Rough figures, taken from calculations and perturbed at random

compound	space group	case	functional	remark	result
monoclinic HfO$_2$	-	Si$_{\mathrm{Hf}}$-N$_{\mathrm{O}}$	approximate HSE06	N_O–Si_Hf(+4) has rearranged away from the named sites	(+4/+3) defect level above the top of the valence band 0.87 eV
TiSi$_2$	Fddd, No. 70	silicon-vacancy-assisted migration of silicon-site arsenic, C54	approximate r2SCAN	-	migration energy barrier along the [3 $\bar{1}$ 0] direction 0.75 eV
wurtzite AlN	-	v$_{\mathrm{N}}$-B$_{\mathrm{Al}}$	approximate HSE06	B_Al–v_N can rearrange into a lower defect	binding energy of the complex (positive means attraction) for B$_{\mathrm{Al}}$[0] + v$_{\mathrm{N}}$[+1] ⇌ (B$_{\mathrm{Al}}$-v$_{\mathrm{N}}$)[+1] 1.1 eV
rhombohedral LaAlO$_3$	R$\bar{3}$c, No. 167	v$_{\mathrm{Al}}$-N$_{\mathrm{O}}$	approximate HSE06	the host may rearrange around N_O–v_Al(+4)	(+4/+2) defect level above the top of the valence band 1.57 eV
wurtzite GaN	P63mc	Cd on Ga's site next to interstitial F	approximate HSE06	Cd_Ga–F_i can rearrange into a lower defect; F_i can rearrange into a lower defect	binding energy of the complex (positive means attraction) for neutral defects 1.11 eV
monoclinic Ga$_2$O$_3$	-	Si$_{\mathrm{Ga}}$-Ca$_{\mathrm{Ga}}$	approximate HSE06	-	binding energy of the complex (positive means attraction) for Ca$_{\mathrm{Ga}}$[0] + Si$_{\mathrm{Ga}}$[+1] ⇌ (Ca$_{\mathrm{Ga}}$-Si$_{\mathrm{Ga}}$)[+1] 0.35 eV
ordered Hf$_{0.5}$Zr$_{0.5}$O$_2$	Pc, No. 7	W$_{\mathrm{Hf}}$-Al$_{\mathrm{Zr}}$, long-range-ordered alloy	approximate HSE06	-	binding energy of the complex (positive means attraction) for neutral defects 2.84 eV
ZnO	P6$_3$mc, No. 186	Hf$_{\mathrm{i}}$ migration, wurtzite, q = +4	approximate r2SCAN	-	migration energy barrier E$_m$ parallel to the (0 0 1) plane 1.35 eV
rutile TiO2	P42/mnm	vacancy of O next to a vacancy of Ti	approximate HSE06	sensitive to the host's soft mode	binding energy of the complex (positive means attraction) for v$_{\mathrm{O}}$[+2] + v$_{\mathrm{Ti}}$[-4] ⇌ (v$_{\mathrm{O}}$-v$_{\mathrm{Ti}}$)[-2] 0.95 eV
WSe$_2$	P6$_3$/mmc, No. 194	C$_{\mathrm{i}}$ migration, bulk 2H, q = 0	approximate r2SCAN	-	migration energy barrier E$_m$ parallel to the (0 0 1) plane 1.78 eV
zinc-blende GaAs	F$\bar{4}$3m, No. 216	H$_{\mathrm{i}}$-Te$_{\mathrm{As}}$	approximate HSE06	-	binding energy of the complex (positive means attraction) for Fermi level at the conduction band minimum 0.74 eV
monoclinic ZrO2	P21/c	Al on Zr's site next to Al on Zr's site	approximate HSE06	the host may rearrange around Al_Zr–Al_Zr(+1); a lower state of Al_Zr–Al_Zr(+1) may be missing	(+1/0) defect level above the top of the valence band 1.18 eV
argutite (GeO$_2$)	-	H$_{\mathrm{i}}$-Al$_{\mathrm{Ge}}$	approximate HSE06	-	binding energy of the complex (positive means attraction) for neutral defects 3.8 eV
bixbyite In2O3	Ia-3	N on O's site next to a vacancy of In	approximate HSE06	-	(+2/0) defect level above the top of the valence band 2.2 eV
4H-SiC	P6$_3$mc, No. 186	v$_{\mathrm{Si}}$-Ga$_{\mathrm{Si}}$	approximate HSE06	Ga_Si–v_Si(-4) may not be converged; Ga_Si–v_Si can rearrange into a lower defect; v_Si(-4) may not be converged; v_Si can rearrange into a lower defect	binding energy of the complex (positive means attraction) for Fermi level at the conduction band minimum -1.01 eV
BN	F-43m	Si on B's site next to interstitial H	approximate HSE06	-	binding energy of the complex (positive means attraction) for neutral defects 3.68 eV